Estimates, from a fitted model

For each compound: ML-estimated modulus of compression [GPa]; ML-estimated volume per atom V₀ [Å³]; ML-estimated Debye temperature Θ_D [K]; ML-estimated elastic modulus E [GPa]
Mg3Fe2Zr3O12 is 159, 11.29, 600, 204
BaFe2(SiO4)2 is 80, 13.68, 429, 104
SrZrCl6 is 16.3, 29.5, 187, 22.6
MgRe6Ge2B7 is 277, 11.12, 445, 353
K4B3H13 is 14.2, 13.12, 320, 19.2
Al0.8Co5.688Fe0.632W0.88 is 216, 11.56, 459, 274
RbMo2O6 is 35.1, 16.17, 266, 51
CaEu3Se4 is 51, 28.8, 234, 75